# Learned estimates of DFT results for known or invented materials

[an ML model of a dielectric-dependent hybrid + SOC] β-Al0.5In0.25Ga1.25O3/β-Al1.5In0.5O3 interface (substrate: β-Ga2O3(001)) (remark: this method failed a lab check): conduction-band offset (β-Al1.5In0.5O3 minus β-Al0.5In0.25Ga1.25O3) = 0.60 eV
[ML-r2SCAN meta-GGA] Au with As in solid solution (650 K): segregation free energy at grain boundaries (ΔF_seg) = -0.38 eV
[ML-r2SCAN meta-GGA] yttrium magnesium indium antimonide YMg4In12Sb3 (space group #2): plasma frequency = 4.02 eV
[ML-r2SCAN meta-GGA] MgSeO3 (magnesium selenite) (space group #62): G = 63 GPa
[ML-DD-RSH-CAM] yttrium lutetium zinc oxide YLu7Zn4O16 (space group #2), Zr_Lu defect (remark: further charges may be stable): transition level ε(0/+) measured from the VBM = 6.00 eV
[ML-r2SCAN meta-GGA] a-Mo68Si23B9 (remark: a learned potential made the glass): gravimetric density = 8.40 g/cm³
[ML-r²SCAN with HSE06's shift] melt-quenched amorphous Al2O3-B2O3-SrO (molar ratio 59.3:17.7:23) (remark: a learned potential made the glass; this method failed a lab check): estimated Tauc-plot optical bandgap = 5.87 eV
[ML-HSE06 + SOC] In0.3125Ga0.6875As0.4375P0.5625/Ge on In0.75Al0.25P(001) (remark: this method failed a lab check): conduction-band offset (Ge minus In0.3125Ga0.6875As0.4375P0.5625) = -0.15 eV
[ML-r2SCAN meta-GGA] a-W61Mo34Pt5 (remark: a learned potential made the glass; the modulus is about 15% above a fully relaxed glass's): modulus of elasticity in tension = 206 GPa
[ML-r²SCAN+rVV10] film of hexagonal HfB2(0001) on trigonal SiO2(01-11) (remark: this method failed a lab check): work of interfacial separation = 2.78 J/m²
[ML-HSE06 + SOC] Cd0.9375Mg0.0625S/CdSe interface (substrate: GaSb(001)) (remark: this method failed a lab check): valence-band offset (Cd0.9375Mg0.0625S minus CdSe) = -0.40 eV
[ML-r²SCAN+rVV10] InSiSe3 (2L) (remark: this method failed a lab check): interlayer separation energy = 0.251 J/m²
[ML-r²SCAN with HSE06 band edges] FeB4 on diamond(001) (remark: this method failed a lab check): barrier height ΦBn = 4.55 eV
[ML-r2SCAN meta-GGA] W2CuAl5 (space group P4/mmm), neutral W vacancy, W-rich: ΔEf = 1.67 eV
[ML-r²SCANh] strontium calcium tungsten oxide SrCa2W3O12 (space group #14): static dielectric constant κ = 11.9
[ML-r²SCAN+rVV10] amorphous Sn76Sr10Si8Ga6 oxide (remark: a learned potential made the glass): energy of formation ΔEf = -1.96 eV per atom
[ML-r2SCAN meta-GGA] chromium nickel antimonide Cr10NiSb10 (space group #58): average linear thermal expansivity at room temperature = 13.7 ppm/K
[ML-r2SCAN meta-GGA] zirconium rhodium hydride Zr2Rh6H (space group #225): plasma frequency = 5.33 eV
[ML-r²SCAN with HSE06 band edges] Re2P on Ge(111) (remark: this method failed a lab check): barrier height ΦBn = 0.61 eV
[an ML model of a dielectric-dependent hybrid + SOC] PbTiO3/CaHf0.25Ti0.75O3 interface (substrate: Ba0.5Ca0.5TiO3(001)) (remark: this method failed a lab check): conduction-band offset (CaHf0.25Ti0.75O3 minus PbTiO3) = 0.37 eV
[ML-r²SCAN+rVV10] film of cubic VN(100) on orthorhombic AlInN2(010) [wurtzite (10-10)] (remark: this method failed a lab check): work of interfacial separation = 1.55 J/m²
[ML-r2SCAN meta-GGA] AgZnSiO2(BO3) (space group I-4), (001) surface: ionization potential = 6.12 eV
[ML-HSE06 + SOC] In0.1875Al0.75Ga0.0625As0.375P0.625/GaAs interface (substrate: Hg0.3125Cd0.6875S(001)) (remark: this method failed a lab check): valence-band offset (In0.1875Al0.75Ga0.0625As0.375P0.625 minus GaAs) = -0.62 eV
[ML-r2SCAN meta-GGA] amorphous SiO2/HfO2 interface modified by an oxide layer of 50 at.% Al and 50 at.% Gd on a cation basis (remark: a learned potential made the glass; this method failed a lab check; the HfO2 is largely crystalline): ΔVT = -0.207 V